Task: estimate the ML-DFT (r2SCAN) result for AgGeSe(AsSe4) (C2/c).
Answer: zero-point energy 25.1 meV atom⁻¹

Q: What does ML-DFT (r2SCAN) give for HfRhP (I4_1md, tetragonal)?
A: The zero-point energy is 36.4 meV atom⁻¹.